Estimated by a model fitted to DFT

When the complex formed by the vanadium interstitial and a native Si interstitial in Si (elemental silicon) is calculated with ML-estimated HSE06 hybrid DFT, the pairing energy for Si$_{\mathrm{i}}^{×}$ + vanadium$_{\mathrm{i}}^{×}$ → (Si$_{\mathrm{i}}$–vanadium$_{\mathrm{i}}$)$^{×}$ (energy released on pairing) is 2.46 eV.

When the complex formed by the C interstitial and Ba substituting for Si in α-quartz silicon(IV) oxide (P3$_2$21) is calculated with ML-HSE06 hybrid DFT, the pairing energy for Ba$_{\mathrm{Si}}$′′ + C$_{\mathrm{i}}^{×}$ → (Ba$_{\mathrm{Si}}$–C$_{\mathrm{i}}$)′′ (energy released on pairing) is 1.19 eV.

When the complex formed by a vacancy on the Y sublattice and C substituting for O in C-type yttrium sesquioxide is calculated with ML-predicted HSE06 hybrid DFT, the pairing energy for C$_{\mathrm{O}}^{••••}$ + V$_{\mathrm{Y}}$′′′ → (C$_{\mathrm{O}}$–V$_{\mathrm{Y}}$)$^{•}$ (energy released on pairing) is 5.34 eV.

We ran surrogate HSE06 hybrid DFT on Cu on Hf's site next to Re on Hf's site in monoclinic HfO2 (P21/c) and found that its pairing energy for Cu$_{\mathrm{Hf}}$′′′ + Re$_{\mathrm{Hf}}^{×}$ → (Cu$_{\mathrm{Hf}}$–Re$_{\mathrm{Hf}}$)′′′ (energy released on pairing) is 0.3 eV.

We ran ML-predicted HSE06 hybrid DFT on Na on Al's site next to interstitial Cr in wurtzite AlN (P63mc) and found that its pairing energy for Na$_{\mathrm{Al}}$′′ + Cr$_{\mathrm{i}}^{×}$ → (Na$_{\mathrm{Al}}$–Cr$_{\mathrm{i}}$)′′ (energy released on pairing) is 0.58 eV.

We ran ML-predicted HSE06 hybrid DFT on the complex formed by Sn substituting for W and Mg substituting for W in 2H-tungsten(IV) selenide and found that its pairing energy for Mg$_{\mathrm{W}}$′′ + Sn$_{\mathrm{W}}$′ → (Mg$_{\mathrm{W}}$–Sn$_{\mathrm{W}}$)′′′ (energy released on pairing) is -0.44 eV.

We ran surrogate HSE06 hybrid DFT on the complex formed by the Li interstitial and the Cl interstitial in rhombohedral lanthanum aluminium oxide and found that its pairing energy for Cl$_{\mathrm{i}}^{×}$ + Li$_{\mathrm{i}}^{•}$ → (Cl$_{\mathrm{i}}$–Li$_{\mathrm{i}}$)$^{•}$ (energy released on pairing) is 0.3 eV.

We ran estimated HSE06 hybrid DFT on the complex formed by an Al substitutional and an Ag substitutional in Ge (germanium) and found that its pairing energy for neutral pair from neutral constituents (energy released on pairing) is 0.6 eV.

When the complex formed by the F interstitial and C substituting for Sb in GaSb (gallium(III) antimonide) is calculated with estimated HSE06 hybrid DFT, the pairing energy for neutral pair from neutral constituents (energy released on pairing) is 0.83 eV.

We ran ML-predicted HSE06 hybrid DFT on Hf on C's site next to interstitial Li in 4H-SiC (P63mc) and found that its pairing energy for Hf$_{\mathrm{C}}^{×}$ + Li$_{\mathrm{i}}$′ → (Hf$_{\mathrm{C}}$–Li$_{\mathrm{i}}$)′ (energy released on pairing) is 0.91 eV.

We ran ML-estimated HSE06 hybrid DFT on Sr on Ga's site next to Sr on Ga's site in InGaZnO4 (P2/m) (an ordered alloy) and found that its pairing energy for Sr$_{\mathrm{Ga}}^{×}$ + Sr$_{\mathrm{Ga}}^{×}$ → (Sr$_{\mathrm{Ga}}$–Sr$_{\mathrm{Ga}}$)$^{×}$ (energy released on pairing) is 0.48 eV.

When the complex formed by Zn substituting for Be and Ga substituting for Be in α-beryllium monoxide is calculated with ML-estimated HSE06 hybrid DFT, the pairing energy for neutral pair from neutral constituents (energy released on pairing) is 0.22 eV.